ML-HSE06 on a learned potential's paths gives migration of the scandium vacancy in CuSc3O6 (No. 55) (ion charge: 1, path: the easiest) a migration barrier Em of 1.7 eV.
ML-r2SCAN on a learned potential's paths predicts that migration of the iridium vacancy in Sr3Ir8Zn (No. 166) (path: the easiest) has a migration barrier Em of 2.0 eV.
ML-r2SCAN on a learned potential's paths gives migration of the zirconium vacancy in ZrPtGa2O6 (No. 65) (path: the easiest) a migration barrier Em of 3.1 eV.
ML-r2SCAN+rVV10 on a learned potential's paths gives interstitial vanadium diffusion in Mn4VS5 (No. 87) (ion charge: 3, path: the easiest) a migration barrier Em of 1.1 eV.
ML-HSE06 on a learned potential's paths gives Zn migration by the interstitial mechanism in Zn2TiO4 (P4122) (charge: 2, path: the easiest) a migration barrier Em of 0.2 eV.
ML-r2SCAN on a learned potential's paths predicts that interstitial magnesium diffusion in ordered MgGeAs0.5P1.5 (No. 5) (ion charge: 2, path: the easiest) has a migration barrier Em of 0.5 eV.
ML-r2SCAN on a learned potential's paths predicts that migration of the barium vacancy in Ba2SiO4 (No. 139) (ion charge: 2, path: the easiest) has a migration barrier Em of 1.9 eV.
ML-r2SCAN+rVV10 on a learned potential's paths predicts that migration of the aluminum vacancy in ordered In0.25Al0.75Sb (No. 215) (ion charge: 3, path: the easiest) has a migration barrier Em of 1.7 eV.
ML-r2SCAN+U on a learned potential's paths gives migration of the indium vacancy in pyrochlore In2Mn2O7 (ion charge: 3, path: the easiest) a migration barrier Em of 2.0 eV.
ML-r2SCAN on a learned potential's paths gives migration of the oxygen vacancy in NaAg3O2 (No. 72) (ion charge: 2, path: the easiest) a migration barrier Em of 1.0 eV.
ML-HSE06 on a learned potential's paths gives interstitial magnesium diffusion in MgZrO3 (No. 161) (ion charge: 2, path: the easiest) a migration barrier Em of 2.1 eV.
ML-r2SCAN on a learned potential's paths predicts that interstitial germanium diffusion in RhGe2 (No. 225) (path: the easiest) has a migration barrier Em of 0.5 eV.
ML-HSE06 on a learned potential's paths predicts that migration of the barium vacancy in Ba4Zr3SiO12 (No. 107) (ion charge: 2, path: the easiest) has a migration barrier Em of 3.6 eV.
ML-r2SCAN on a learned potential's paths gives interstitial titanium diffusion in Li8TiO6 (No. 185) (ion charge: 3, path: the easiest) a migration barrier Em of 1.6 eV.
ML-r2SCAN on a learned potential's paths gives migration of the zinc vacancy in V6Zn2Sn3Ru (No. 2) (path: the easiest) a migration barrier Em of 0.9 eV.
ML-HSE06 on a learned potential's paths predicts that migration of the lithium vacancy in Li2Ho2B2TeO10 (No. 14) (ion charge: 1, path: the easiest) has a migration barrier Em of 0.9 eV.
ML-r2SCAN on a learned potential's paths predicts that migration of the lanthanum vacancy in LaSb3O9 (No. 11) (ion charge: 3, path: the easiest) has a migration barrier Em of 3.5 eV.
ML-HSE06 on a learned potential's paths gives Pb migration by the vacancy mechanism in Pb4Si3TiO12 (I4mm) (charge: 2, path: the easiest) a migration barrier Em of 2.6 eV.
ML-r2SCAN on a learned potential's paths predicts that migration of the yttrium vacancy in ordered YGe0.5Si0.5 (No. 26) (path: the easiest) has a migration barrier Em of 1.8 eV.
ML-r2SCAN on a learned potential's paths predicts that interstitial oxygen diffusion in Rb6W2O9 (No. 87) (path: the easiest) has a migration barrier Em of 0.8 eV.
ML-r2SCAN+rVV10 on a learned potential's paths predicts that migration of the sulfur vacancy in TlCrGeS3 (No. 11) (ion charge: -2, path: the easiest) has a migration barrier Em of 0.8 eV.
ML-r2SCAN on a learned potential's paths gives Cl migration by the vacancy mechanism in Gd5O4(SeO3)2Cl3 (C2/m) (charge: -1, path: the easiest) a migration barrier Em of 0.7 eV.
ML-r2SCAN+rVV10 on a learned potential's paths gives Mg migration by the interstitial mechanism in Sr2Mg3SeS4 (I-4m2) (charge: 2, path: the easiest) a migration barrier Em of 0.6 eV.
ML-r2SCAN on a learned potential's paths gives migration of the oxygen vacancy in BaCuO2 (No. 123) (path: the easiest) a migration barrier Em of 0.9 eV.
ML-HSE06 on a learned potential's paths gives Ag migration by the vacancy mechanism in Ag2FeSnO4 (I-42m) (charge: 1, path: the easiest) a migration barrier Em of 0.3 eV.
ML-r2SCAN on a learned potential's paths predicts that Pd migration by the vacancy mechanism in LaPd2VO6 (Pnma) (charge: 2, path: the easiest) has a migration barrier Em of 1.4 eV.
ML-r2SCAN on a learned potential's paths predicts that interstitial thallium diffusion in K2Tl3NpS6 (No. 12) (ion charge: 2, path: the easiest) has a migration barrier Em of 0.3 eV.
ML-r2SCAN on a learned potential's paths gives migration of the rhodium vacancy in MnRh3 (No. 221) (path: the easiest) a migration barrier Em of 1.5 eV.
ML-r2SCAN on a learned potential's paths predicts that interstitial yttrium diffusion in Y2Zn2Al (No. 65) (path: the easiest) has a migration barrier Em of 0.5 eV.
ML-r2SCAN on a learned potential's paths predicts that migration of the barium vacancy in Ba5Ru8S21 (No. 15) (ion charge: 2, path: the easiest) has a migration barrier Em of 1.4 eV.
ML-HSE06 on a learned potential's paths gives migration of the oxygen vacancy in Ba7CuTi8O24 (No. 107) (ion charge: -2, path: the easiest) a migration barrier Em of 0.6 eV.
ML-r2SCAN on a learned potential's paths gives migration of the niobium vacancy in Ca3CoNb2O9 (No. 14) (path: the easiest) a migration barrier Em of 3.0 eV.